Within ML-DFT (r2SCAN), Ga2PtPdLa (space group #129) is found to have a bulk modulus of 117 GPa.
Within ML-DFT (r2SCAN), Nb20ZnSi10Ni (space group #97) is found to have a bulk modulus of 199 GPa.
In3IrSr (space group #62) was studied in ML-DFT (r2SCAN), where its bulk modulus equals 66 GPa.
Within ML-DFT (r2SCAN), Rh6La3Sb5 (space group #59) is found to have a bulk modulus of 120 GPa.
Sc2Co2Pd2CdRh (space group P4mm) was studied in ML-DFT (r2SCAN), where its bulk modulus equals 137 GPa.
LaY8ThIn2Ge8 (space group R3m) was studied in ML-DFT (r2SCAN), where its bulk modulus equals 72 GPa.
AlZn2Pt3Zr3 (space group #38) was studied in ML-DFT (r2SCAN), where its bulk modulus equals 162 GPa.
Within ML-DFT (r2SCAN), Al6Ti7 (space group #166) is found to have a bulk modulus of 118 GPa.